Machine-learning estimates, not calculations

I4/mmm TaNi2(001) grown on Cmcm CaPtO3(010) by estimated r²SCAN+rVV10 (remark: this method failed a lab check: work of separation) => work of separation 3.45 J/m²
P6/mmm VB2(10-11) grown on Pnnm NiSb2(010) by estimated r²SCAN+rVV10 => work of separation 1.35 J/m²
P-3m1 ZrTe2(0001) grown on I4/mmm WSi2(110) by estimated r²SCAN+rVV10 => work of separation 0.93 J/m²
R-3m PdCoO2(0001) on Fm-3m NaBr(100) by estimated r²SCAN+rVV10 (remark: this method failed a lab check: work of separation) => work of separation 1.13 J/m²